Learned estimates of DFT results

With ML-HSE06, we obtain for N-site C (C(N)) in AlScN2 in Pmc21 (remark: further charges may be stable) a (0/−) thermodynamic transition level above the valence band edge of 1.58 eV.
With ML-DD-RSH-CAM, we obtain for the K vacancy (V(K)) in U2KRb3Se6 in C2/m (remark: further charges may be stable) a (0/−) thermodynamic transition level above the valence band edge of 1.02 eV.